A fitted model's guesses for possibly hypothetical materials (not first-principles results):

formula & symmetry & functional & remark & result \\
\hline
CdAlSbSe & R3m & ML-r²SCAN & - & static relative permittivity 11 \\
R-3m RbNdS2(10-14) on I-42d SiO2(001) & - & ML-r²SCAN+rVV10 with HSE06 band edges & 4f levels left out & E_v(film) - E_v(substrate) 3.3 eV \\